All values below are estimates from a machine-learned model of what the named method would give, not calculations or measurements. Some random noise has been added.

The short answer is that the surrogate r2SCAN segregation energy per atom (most stable interface position minus a position inside the semiconductor) for interstitial S at the interface that Ge(001) forms with amorphous AlLaO3 (remark: an idealized interface; a learned potential made the glass) is about -0.7 eV.
The surrogate r2SCAN functional places the segregation energy (final minus initial energy as the dopant leaves the semiconductor interior for the best interface site) for ZrSi2 on SiGe(001) with Se occupying one Si site at the interface (remark: an idealized interface) at about -2.28 eV.
In the case of a film of NiAl(110) on fluorite-type ThO2(111) with 1.4e15 atoms/cm² of F at the interface (remark: this method failed a lab check: a work of adhesion's change between two substrates), the relaxed separation work from surrogate r2SCAN+rVV10 is 0.9 J/m2.
Next is a complex of one vacancy and two Zn on adjoining lattice sites in Si after capturing an interstitial W atom (remark: all defects neutral), where surrogate HSE06 puts the stepwise interstitial binding energy at about 2.5 eV.
Checked the surrogate HSE06 binding energy (energy released when two neutral defects form a neutral pair) for zinc-blende ZnSe containing Cu at a site normally held by Zn and a vacancy left by a missing Zn atom as nearest neighbours and got 0.2 eV.
In this work, the pairing energy (isolated neutral defects minus neutral pair, positive if bound) for one Cr atom in an interstitial position and an extra O atom between lattice sites side by side in bulk hexagonal BN at the surrogate HSE06 level is 3.7 eV.
If you need the overall cluster binding energy (all species neutral, positive when more stable than the fully separated parts) for a monovacancy with three As and one C substituted in its first shell in Ge, surrogate HSE06 gives 5.0 eV.
Within surrogate r2SCAN, the bulk-to-interface transfer energy (dopant energy at the best interface site minus that in the semiconductor) for the Zn_Si substitutional defect at the junction of ErSb and Si(110) (remark: an idealized interface) comes to about -1.6 eV.
Note that the surrogate r2SCAN+rVV10 relaxed interfacial work of separation for a layer of Ag(001) on a substrate of Ti2N(101) (anti-rutile structure) with N at a dose of 4.7e14 cm^-2 sandwiched between them (remark: this method has passed no lab check, and failed one on pairs that react) is 2.2 J/m².
The value we adopt for the surrogate HSE06 capture energy (drop in energy on adding one neutral interstitial to the neutral cluster) of one H atom in an interstitial position attached to the vacancy-dopant cluster In4V in silicon is 1.4 eV.
For the relaxed adhesion energy (work per area to split the interface, minimized over which surface keeps the impurity) for the Ni(001)/zinc blende-type SiC(110) boundary decorated with 12.1 atoms of F per square nanometre (remark: this method failed its lab check), the surrogate r2SCAN+rVV10 value is about 0.56 J/m2.
For the dopant segregation energy (positive if the dopant prefers the semiconductor interior to every interface site) for an extra Fe atom between lattice sites at the boundary between Si(111) and a film of HfN (rock salt) (remark: an idealized interface), the surrogate r2SCAN value is -1.1 eV.
For reference, the surrogate HSE06 pairing energy (isolated neutral defects minus neutral pair, positive if bound) for a defect pair in tetragonal SrTiO3 with the Mn_i defect next to a single Ca atom replacing Sr is 1.5 eV.
Evaluating the film-substrate work of separation (including relaxation, with the impurity remaining on the surface where it is more stable) for a layer of Cu(001) on a substrate of B-ended aluminium diboride-type TiB2(0001) with 12.6 Si atoms per square nanometre sandwiched between them (remark: not checked against measurements) with surrogate r2SCAN gives 2.60 J/m².
Note that the surrogate r2SCAN+rVV10 relaxed separation energy per unit area for Ni(001) on lithium niobate-type LiTaO3(11-20) with 11.1 P atoms per square nanometre trapped beneath the film (remark: this method failed a lab check: a work of adhesion's change between two substrates) is 1.22 J/m2.
The minimum segregation energy (interface minus semiconductor interior, at the most favourable site) that surrogate r2SCAN assigns to the Te-on-Ge substitution located at the Ge(111)/Hf5Si3 (Mn5Si3 type) boundary (remark: an idealized interface) is -2.27 eV.
Method: surrogate r2SCAN; property: interfacial work of separation (both surfaces relaxed, impurity retained by the one that binds it more strongly); structure: Ag(001) bonded to Ta-ended Ta2AlC(0001) (211 MAX structure) with 5.1e14 atoms/cm² of Si in between (remark: not checked against measurements); value: 2.15 J/m².
Checked the surrogate r2SCAN interfacial segregation energy (energy at the preferred interface site, taking the semiconductor interior as zero) for an interface between amorphous Al0.6Si0.4O1.7 and Si(001) containing a substitutional Al atom (remark: an idealized interface; a learned potential made the glass) and got -1.0 eV.
